# Values estimated by a neural network (not simulated directly)

We ran ML-HSE06 + spin-orbit coupling on Al0.1875Ga0.8125As/In0.5Al0.3125Ga0.1875P on GaAs(001) (remark: this method failed a lab check) and found that its conduction band step from Al0.1875Ga0.8125As to In0.5Al0.3125Ga0.1875P is 0.11 eV. We ran ML-r2SCAN on Ba2GaVO6 [Fm-3m, cubic] and found that its ε_s is 62.2. When the crystalline Cd3ScC4/amorphous ZrO2 interface, interfacial oxygen 2 nm⁻² is calculated with ML-r2SCAN (remark: a learned potential made the glass), the work of separation W_sep without relaxation is 3.15 J m⁻². When Al4H5O9Zn [P21/c] is calculated with ML-r2SCAN+rVV10, the effective mass of electrons is 0.50 m_0. We ran ML-r2SCAN+rVV10 on the (001) surface of PtAlCrSe4 [Imma] (from the bulk band edges) and found that its VBM depth below vacuum is 5.43 eV. When TaNi5Be2(100) [P4/mmm, tetragonal] is calculated with ML-r2SCAN, the r2SCAN-calculated nitrogen adsorption energy ΔE_N is -1.44 eV. We ran ML-r2SCAN on V5Si3 on Ga2AsSb(110) and found that its interface energy E_int is 1.49 J m⁻². When NaTa0.5Sb0.5O3/LaGaO3 on Ba0.5Sr0.5TiO3(001) is calculated with an ML model of a dielectric-dependent hybrid + spin-orbit coupling (remark: this method failed a lab check), the valence band step from LaGaO3 to NaTa0.5Sb0.5O3 is -0.45 eV. We ran ML-r2SCAN on Y5Si3(11-20) [P6222, hexagonal] and found that its WF is 2.96 eV. When RbLuBeS3 [Cmcm] is calculated with ML-r2SCANh, the ε_s is 9.5. When Immm Sr2PdO3(001) on R-3m PdCoO2(01-12) is calculated with ML-r2SCAN+rVV10 (remark: this method failed a lab check), the interfacial work of separation is 1.03 J m⁻². When the InxGa1−xAs (x = 0.4375)/AlAs1−xPx (x = 0.5625) heterojunction grown on AlAs0.5625P0.4375(001) is calculated with ML-HSE06 + spin-orbit coupling (remark: this method failed a lab check), the valence band step from AlAs0.4375P0.5625 to In0.4375Ga0.5625As is 1.06 eV. When NaLa3SiSe3 [I4132] (temperature: 300) is calculated with ML-r2SCAN+rVV10, the isotropic average of the lattice thermal conductivity tensor at 300 K without isotopic disorder (phonon Boltzmann equation, r2SCAN meta-GGA) is 4.8 W/(m·K). We ran ML-r2SCAN+rVV10 with HSE06 band edges on a hexagonal Co(0001)/tetragonal HfO2(001) stack (remark: this method failed a lab check) and found that its Schottky barrier to the conduction band is 1.82 eV. When the (211) surface of ZnAl2Si [P4/mmm] is calculated with ML-r2SCAN+rVV10, the surface energy is 0.90 J m⁻². We ran ML-r2SCAN+rVV10 with HSE06 band edges on single-layer α-In2Se3 (octahedral In down) on a Re(0001) electrode (remark: this method failed a lab check) and found that its Schottky barrier to the conduction band is -0.20 eV.